Estimated by a model fitted to DFT

Task: estimate the surrogate HSE06 result for the Ga_N-Re_Si complex in β-Si3N4 (space group P63/m).
Answer: binding energy (positive if they attract) (between neutral defects) 1.79 eV

Q: What does ML-HSE06 give for Te on the O sublattice immediately neighbouring the Na_Al substitutional defect in α-Al2O3?
A: The charge-conserving binding energy for Na_Al(-2) + Te_O(+1) → Na_Al–Te_O(-1) is 1.87 eV.

Q: What does ML-HSE06 give for Co at an interstitial site and a single Te atom replacing O side by side in rutile SnO2?
A: The pair binding energy at total charge +4 is -0.81 eV.

Q: What does estimated HSE06 give for the Ga_O-P_La complex in hexagonal La2O3?
A: The pair binding energy for a Fermi level at the conduction band's bottom is 0.75 eV.

Task: estimate the estimated HSE06 result for the Ge_Si substitutional defect next to substitutional K on the Si site in α-quartz SiO2.
Answer: neutral binding energy 0.56 eV

Task: estimate the ML-predicted HSE06 result for the V_N defect and a vacancy left by a missing N atom side by side in wurtzite GaN.
Answer: binding energy of the pair in charge state +4 -0.88 eV

Task: estimate the surrogate HSE06 result for a V_O vacancy beside lanthanum in place of one zinc atom in wurtzite ZnO.
Answer: fixed-charge binding energy (q = +1) 0.29 eV

Q: What does surrogate HSE06 give for the Co_i-Li_i pair in 4H-SiC?
A: The binding energy associated with Co_i(+1) + Li_i(+1) → Co_i–Li_i(+2) is -0.08 eV.

Q: What does ML-predicted HSE06 give for a nearest-neighbor pair of tellurium on the oxygen site and niobium replacing a zirconium atom in monoclinic ZrO2?
A: The complex binding energy, Nb_Zr(-1) + Te_O(-1) → Nb_Zr–Te_O(-2) is 0.68 eV.

Task: estimate the ML-estimated HSE06 result for the Ag_Cd-F_Te pair in zinc-blende CdTe.
Answer: binding energy, neutral complex from neutral partners 1.97 eV

Task: estimate the surrogate HSE06 result for one Zn atom in place of a host In atom paired with Nb on the In sublattice at nearest-neighbour distance in ZB InP.
Answer: binding energy (Fermi level at the conduction band's bottom) 0.03 eV

Task: estimate the ML-predicted HSE06 result for substitutional Ni on the Si site and Sn occupying one Si site on neighbouring sites in diamond cubic Si (space group Fd-3m).
Answer: binding energy (positive if they attract) (Fermi level at the conduction band's bottom) 0.16 eV

Task: estimate the surrogate HSE06 result for Hf on Ga's site next to Si on Zn's site in InGaZnO4 (space group P2/m) (an ordered alloy).
Answer: binding energy (positive if they attract) (Fermi level at mid-gap) -0.44 eV

Q: What does estimated HSE06 give for a nearest-neighbor pair of indium substituting for hafnium and a Hf_O substitution in m-HfO2?
A: The binding energy (positive if they attract) (Hf_O(-1) + In_Hf(-1) → Hf_O–In_Hf(-2)) is 0.9 eV.

Task: estimate the estimated HSE06 result for the nearest-neighbour pair of Sb at a site normally held by Al and the N vacancy in wurtzite AlN.
Answer: stabilization energy of the pair in Sb_Al(0) + v_N(0) → Sb_Al–v_N(0) 2.89 eV

Q: What does estimated HSE06 give for the first-neighbour pair formed by a vacancy on the S sublattice and substitutional Zr on the W site in bulk 2H-WS2?
A: The binding energy with pair and constituents neutral is 0.39 eV.

Q: What does surrogate HSE06 give for a P_Si substitution beside Cu at a Si site in ZrSiO4 (space group I41/amd)?
A: The charge-conserving binding energy for Cu_Si(-2) + P_Si(+1) → Cu_Si–P_Si(-1) is 0.77 eV.

Task: estimate the ML-estimated HSE06 result for interstitial Na as a nearest neighbour of an interstitial Ni atom in β-Ga2O3.
Answer: binding energy (Fermi level at the conduction band's bottom) 0.16 eV

Task: estimate the surrogate HSE06 result for Ga on Ti's site next to Ge on Ti's site in anatase (TiO2).
Answer: binding energy (Fermi level at the conduction band's bottom) 0.06 eV

Task: estimate the surrogate HSE06 result for a complex of one Ga atom in place of a host Si atom and an interstitial Mn atom at nearest-neighbour separation in hafnon, HfSiO4.
Answer: neutral complex dissociation energy 4.46 eV

Q: What does estimated HSE06 give for the H interstitial with a single Nb atom replacing Zn as its nearest neighbour in zinc-blende ZnS?
A: The binding energy (positive if they attract) (between neutral defects) is 2 eV.

Q: What does ML-predicted HSE06 give for a nearest-neighbor pair of a Na atom at an interstitial site and a Mn interstitial in bixbyite Y2O3?
A: The binding energy (positive if they attract) (Mn_i(-1) + Na_i(+1) → Mn_i–Na_i(0)) is 0.55 eV.

Q: What does ML-HSE06 give for substitutional Lu on the W site immediately neighbouring substitutional Ta on the W site in 2H-WSe2 (space group P63/mmc)?
A: The energy released by the reaction Lu_W(+1) + Ta_W(-1) + h⁺ → Lu_W–Ta_W(+1) is 0.66 eV.

Task: estimate the ML-estimated HSE06 result for the Ga_As-Ti_Ga complex in zinc-blende GaAs.
Answer: binding energy of the neutral pair 1.05 eV